Surrogate-model predictions

crystal & theory & remark & result \\
\hline
P-421c Pd4Se(100) on P42/mnm RuO2(101) & ML-estimated r2SCAN+rVV10 & - & interface separation energy 2 J/m² \\
film of I4/mcm CuAl2(110) on Im-3m Ta(111) & ML-estimated r2SCAN+rVV10 & - & interface separation energy 4.6 J/m² \\
film of Fd-3m LaPt2(111) on C2/m NbSb2(10-1) & ML-estimated r2SCAN+rVV10 & - & interface separation energy 2.2 J/m² \\
film of P6_3/mmc Hf2S(10-10) on Pm-3m RbCaF3(100) & ML-estimated r2SCAN+rVV10 & this method failed a lab check: work of separation & interface separation energy 0.6 J/m² \\
film of I4/mmm WSi2(001) on Cmcm Nb2B3(111) & ML-estimated r2SCAN+rVV10 & - & interface separation energy 3.7 J/m² \\
film of Pm-3m SrMg(110) on I4/mmm SrGa4(112) & ML-estimated r2SCAN+rVV10 & - & interface separation energy 1.4 J/m² \\
film of Pm-3m HoHg(111) on P-3m1 CaMg2As2(10-11) & ML-estimated r2SCAN+rVV10 & this method failed a lab check: work of separation & interface separation energy 1.4 J/m² \\
film of P6/mmm SrPd5(10-10) on P-3m1 Ti2O(01-11) & ML-estimated r2SCAN+rVV10 & - & interface separation energy 4.1 J/m² \\
P4/mbm Nb3B2(111) on Cmcm TlI(111) & ML-estimated r2SCAN+rVV10 & this method failed a lab check: work of separation & interface separation energy 1.6 J/m² \\
film of Fm-3m Co2MnSi(111) on R-3c AlF3(10-14) & ML-estimated r2SCAN+rVV10 & this method failed a lab check: work of separation & interface separation energy 0.8 J/m² \\
film of P6/mmm YSi2(10-10) on P-3m1 La2O3(0001) & ML-estimated r2SCAN+rVV10 & this method failed a lab check: work of separation & interface separation energy 0.9 J/m² \\
film of Fm-3m CaF2(111) on R-3m Sb2Te3(0001) & ML-estimated r2SCAN+rVV10 & - & interface separation energy 0.2 J/m² \\
film of Fd-3m Si(110) on R-3m Bi2Te2S(0001) & ML-estimated r2SCAN+rVV10 & - & interface separation energy 0.4 J/m² \\
I-4 ZnIn2Se4(100) on Fm-3m BaO(100) & ML-estimated r2SCAN+rVV10 & - & interface separation energy 0.3 J/m² \\
film of C2/c Ta6S(10-1) on Pm-3m HoHg(110) & ML-estimated r2SCAN+rVV10 & - & interface separation energy 2.7 J/m² \\
Pnma Ru2Si(100) on F-43m AlP(110) & ML-estimated r2SCAN+rVV10 & this method failed a lab check: work of separation & interface separation energy 3.3 J/m² \\
film of P6_222 NbSi2(10-11) on P4_132 Nb3Al2C(100) & ML-estimated r2SCAN+rVV10 & - & interface separation energy 3.7 J/m² \\
Pnma P2O5(100) on Fm-3m AgBr(110) & ML-estimated r2SCAN+rVV10 & - & interface separation energy 0.2 J/m² \\
Pm-3m PrHg(100) on P63mc ZnO(11-20) & ML-estimated r2SCAN+rVV10 & this method failed a lab check: work of separation & interface separation energy 2.9 J/m² \\
P-421c Pd4Se(001) on F-43m AlAs(110) & ML-estimated r2SCAN+rVV10 & this method failed a lab check: work of separation & interface separation energy 2.6 J/m² \\
Cu3Au(111) coating on zircon-type ScPO4(100) & ML-estimated r2SCAN+rVV10 & this method failed a lab check: a work of adhesion's change between two substrates & work of interfacial separation per unit area 0.6 J/m² \\
film of Fd-3m CoCr2O4(111) on P6_3/mmc K3Sb(0001) & ML-estimated r2SCAN+rVV10 & - & interface separation energy 1.5 J/m² \\
Ga(010) on Na2O(110) (antifluorite structure) & ML-estimated r2SCAN+rVV10 & this method failed a lab check: a work of adhesion's change between two substrates & work of interfacial separation per unit area 1.2 J/m² \\
film of Fd-3m HfW2(100) on Pm-3m ScAl3(100) & ML-estimated r2SCAN+rVV10 & - & interface separation energy 4.1 J/m² \\